{"formula": "SrMgAg", "sg": "C2/m", "xc": "ML-r2SCAN", "enthalpy of formation [eV atom⁻¹]": -0.20}
{"formula": "ZrMo2O8", "sg": "P213", "case": "(111) surface", "xc": "ML-r2SCAN", "surface energy σ [J/m²]": 0.61}
{"formula": "Pb3CdF8", "sg": "Pm-3m", "case": "evaluated at temperature T = 300 K", "xc": "ML-r2SCAN", "lattice contribution to thermal conductivity in the isotopically pure limit [W/(m K)]": 1.33}
{"formula": "Al0.63Sr0.21Si0.16O1.48 glass", "xc": "ML-r2SCAN+rVV10", "remark": "a learned potential made the glass", "density ρ [g/cm3]": 3.23}